According to ML-r2SCAN+rVV10 with HSE06 band edges, a silver monovacancy in triclinic Ag2KPSe4 [No. 2] (remark: further charges may be stable) has a (−1/0) acceptor level above the valence band of 0.14 eV.
According to ML-DFT-HSE06, a lithium-on-zinc substitution in tetragonal BeZnSe2 [No. 122] (remark: further charges may be stable) has a (−1/0) acceptor level above the valence band of 0.14 eV.
According to ML-DD-RSH-CAM, an erbium-on-titanium substitution in monoclinic Ti4Ba2O9F2 [No. 12] (remark: further charges may be stable; 4f levels left out) has a (−1/0) acceptor level above the valence band of 1.82 eV.
According to ML-r2SCAN with HSE06 band edges, a sulfur-on-oxygen substitution in trigonal strontium zinc oxide [No. 152] (remark: further charges may be stable) has a (−1/0) acceptor level above the valence band of 4.33 eV.
At the ML-DFT-HSE06 level, Ti on Ta's site in MgTa2O6 [P42/mnm] (remark: further charges may be stable) shows a (−1/0) acceptor level above the valence band of 0.59 eV.
According to ML-DFT-HSE06, a thorium-on-cadmium substitution in tetragonal CdMgGe2P4 [No. 82] (remark: further charges may be stable) has a (−1/0) acceptor level above the valence band of 2.03 eV.
At the ML-DFT-HSE06 level, an aluminum antisite on the silicon site in monoclinic Al2Si2O7 [No. 14] (remark: further charges may be stable) shows a (−1/0) acceptor level above the valence band of 1.32 eV.
According to ML-DD-RSH-CAM, a sulfur monovacancy in monoclinic Ga2Ag2O3S [No. 5] (remark: further charges may be stable) has a (−1/0) acceptor level above the valence band of 2.39 eV.
At the ML-DFT-HSE06 level, a silver antisite on the rhodium site in monoclinic RhAgS2 [No. 11] (remark: further charges may be stable) shows a (−1/0) acceptor level above the valence band of 0.59 eV.
At the ML-r2SCAN with HSE06 band edges level, N on O's site in Sr4Nb2O9 [P63/m] (remark: further charges may be stable) shows a (−1/0) acceptor level above the valence band of 2.05 eV.
At the ML-r2SCAN with HSE06 band edges level, a niobium-on-hafnium substitution in tetragonal Hf3Ba4O10 [No. 139] (remark: further charges may be stable) shows a (−1/0) acceptor level above the valence band of 4.47 eV.
According to ML-r2SCAN with HSE06 band edges, a nitrogen-on-sulfur substitution in monoclinic copper germanium sulfide [No. 9] (remark: further charges may be stable) has a (−1/0) acceptor level above the valence band of 0.02 eV.